At the ML-r2SCAN+rVV10 level, C12H12O3SeW (P-1) shows an electron effective mass m* of 6.5 mₑ.
At the ML-r2SCAN and r2SCAN+rVV10 level, MgZn4Te5 (P3m1) shows an electronic part of the relative permittivity (εel) of 6.99.
At the ML-r2SCAN level, La3Au2Pd3 (P-62m) shows a modulus of rigidity (G) of 25.6 GPa.
According to ML-r2SCAN+rVV10, Ba₅N₃H (P6₃/mcm) has an effective hole mass of 0.77 mₑ.
According to an ML model of a dielectric-dependent hybrid + SOC, the junction between BaTiO₃ and CaSn₀.₂₅Hf₀.₇₅O₃ on a (001) SrTi₀.₂₅Ge₀.₇₅O₃ substrate (remark: this method failed a lab check) has a conduction band offset Ec(CaHf₀.₇₅Sn₀.₂₅O₃) − Ec(BaTiO₃) of 2.85 eV.
According to ML-r2SCAN, a-Ta₀.₄₅Se₀.₃₄S₀.₂₁ (remark: a learned potential made the glass) has a dielectric constant κ (static) of 17.6.
According to ML-r2SCAN, a Nb₃Ir contact on AlAs(001) has an interface energy of 1.12 J m-2.
According to ML-HSE06, the (100) surface of PdP2 (P21/c) (from the bulk band edges) has a VBM depth below vacuum of 5.49 eV.
At the ML-r2SCAN level, a (112) slab of Bi₃Ga₃Lu₂ (Pmmm) shows an E_ads of CO (r2SCAN) of -0.91 eV.
At the ML-HSE06 + SOC level, In0.125Ga0.875As0.5P0.5/In0.375Al0.625P on AlAs0.0625P0.9375(110) (remark: this method failed a lab check) shows a conduction band offset Ec(In₀.₃₇₅Al₀.₆₂₅P) − Ec(In₀.₁₂₅Ga₀.₈₇₅As₀.₅P₀.₅) of -0.39 eV.
At the ML-DD-RSH-CAM level, N on O's site in Sr2ScVO6 (Fm-3m) (remark: further charges may be stable) shows a charge-state transition level (+1/0) referenced to the VBM of 2.10 eV.
At the ML-r2SCAN+rVV10 level, an Al₃Sc(111) coating on AlPO₄(101̄2) (remark: this method failed a lab check) shows a separation work of 0.66 J m-2.
At the ML-r2SCAN level, the (0001) surface of CuHgPo2 (R-3m) shows an E_ads of H₂O (r2SCAN) of -0.13 eV.
According to ML-r2SCAN+rVV10 with HSE06 band edges, a F4̄3m GaP(110)/R3̄m RbSmO₂(101̄4) junction (remark: 4f levels left out) has a valence band offset Ev(GaP) − Ev(RbSmO₂) of 1.34 eV.
According to ML-r2SCAN, an Er₃Si₅ contact on diamond(110) has an interface energy of 3.59 J m-2.
According to ML-r2SCAN+rVV10, the (101) surface of YZr6Al8Cu5 (I-4m2) has a surface energy of 1.98 J m-2.
At the ML-r2SCAN with HSE06 band edges level, a Hf₅Ge₃ contact on InAs(100) (remark: this method failed a lab check) shows a φBn of -0.36 eV.
At the ML-r2SCAN level, a (011) slab of SnEr₂Se₅ (Imm2) (remark: 4f levels left out) shows a VBM depth below vacuum of 5.97 eV.
At the ML-r2SCAN level, ZnHfW₃O₁₂ (R3c) shows an electron effective mass m* of 3.1 mₑ.
At the ML-r2SCAN+rVV10 with HSE06 band edges level, Pd at an interstitial site in Ge₂SiS₄ (P2₁/c) (in the growth that favours it most) (remark: further charges may be stable) shows a defect formation energy at mid-gap of 1.17 eV.
According to ML-r2SCAN with HSE06 band edges, Na at an interstitial site in RaCN₂ (R3̄m) (in the growth that favours it most) (remark: further charges may be stable) has a defect formation energy at mid-gap of -0.19 eV.
According to ML-r2SCAN+rVV10, RhPd5 (P-3m1) has a K0 of 200 GPa.
At the ML-HSE06 level, LiAgFe2Se4 (Pnnm) shows an estimated energy band gap of 1.47 eV.
At the ML-r2SCAN level, Al₅NiLa₃ (P6̄2m) shows a heat of formation of -0.49 eV atom⁻¹.